Q: What does ML-HSEsol give for CuZn2GaTe4 (I-42m, No. 121)?
A: The ε_s is 10.5.

Q: What does ML-DFT-r2SCAN give for LiPaBr6 (Fm-3m, No. 225)?
A: The estimated energy gap is 2.23 eV.

Q: What does ML-r2SCAN+rVV10 give for Sc4BiSb2Te (P2/m, No. 10)?
A: The bulk modulus K is 70 GPa.

Task: estimate the ML-DFT-r2SCAN result for Ni2P (P4/nmm).
Answer: resistivity ρ at 300 K 27.7 uOhm cm

Q: What does ML-r2SCAN+rVV10 give for Ca2YBi3 (P-3m1)?
A: The bulk modulus K is 43.6 GPa.

Task: estimate the ML-DFT-r2SCAN result for the Lu/ZnO(0001) interface.
Answer: interface energy -7.10 J/m2

Task: estimate the ML-r2SCAN+rVV10 result for amorphous C72H28 at 2.510 g/cm³ (remark: a learned potential made the glass).
Answer: energy of formation from the elements 0.35 eV atom⁻¹

Task: estimate the ML-DFT-HSE06 result for K3InAs2 (Ibam).
Answer: ion-clamped dielectric constant 6.16

Q: What does ML-rev-vdW-DF2 give for K2AuLa (Cmcm, No. 63)?
A: The estimated energy gap is 0.00 eV.

Q: What does ML-r2SCAN+rVV10 give for BaAg2GeS4 (001) (I-42m, No. 121)?
A: The valence band maximum below the vacuum level is 5.38 eV.

Task: estimate the ML-DFT-r2SCAN result for Ca2Cu9Ga (20-21) (P-6m2, No. 187).
Answer: surface energy 1.26 J/m2

Q: What does an ML model of a dielectric-dependent hybrid+SOC give for Sr0.5Pb0.5HfO3/La0.5Bi0.5LuO3 on PbHfO3(001) (remark: this method failed a lab check)?
A: The conduction band lineup (La0.5Bi0.5LuO3 measured from Sr0.5Pb0.5HfO3) is -0.28 eV.